Surrogate-model predictions

| Crystal | Space group | System | Theory | Remark | (0/1−) thermodynamic transition level above the valence band edge [eV] |
|---|---|---|---|---|---|
| HfO2 | Pca21 | Ag on Hf's site next to Lu on Hf's site | estimated HSE06 | shallow levels aren't counted | 0.89 |